Predictions of a model fitted to DFT for known or invented materials.

Within ML-HSE06+D3, MgBeCe2N4 in Pc is found to have an E_f of -1.29 eV/atom.
Within ML-DFT (r2SCAN), SmPd5Si in P4/mmm is found to have an E_f of -0.81 eV/atom.